* Pu2B3C2 (space group P63/m): ML-r2SCAN+rVV10 G 96 GPa
* tetragonal HgBe7Te8 (mercury beryllium telluride) (space group P-42m, #111), Te-on-Hg antisite defect: ML-HSE06 (remark: further charges may be stable) trap level Et − Ev (+/0) 0.4 eV
* monoclinic Sr3VN3 (strontium vanadium nitride) (space group Pc, #7): ML-r²SCAN ε_elec from r2SCAN 7.2
* cubic boron arsenide (BAs) (space group F-43m, #216), interstitial H atom: ML-HSE06 (remark: further charges may be stable) trap level Et − Ev (+/0) 0.7 eV
* N in Ni at 400 K: ML-r²SCAN Gibbs energy of GB segregation -0.9 eV
* ZnRe2N4 (space group Pbcm): ML-r²SCAN predicted band gap 0.4 eV
* orthorhombic calcium hydroxide bromide (Ca(OH)Br) (space group Pnma, #62), Br monovacancy: ML-DD-RSH-CAM (remark: further charges may be stable) trap level Et − Ev (0/−) 6.7 eV
* AlAs/Al0.75Ga0.25P0.875Sb0.125 on GaAs(001): ML-HSE06 + SOC (remark: this method failed a lab check) conduction band offset (Al0.75Ga0.25P0.875Sb0.125 relative to AlAs) -0.2 eV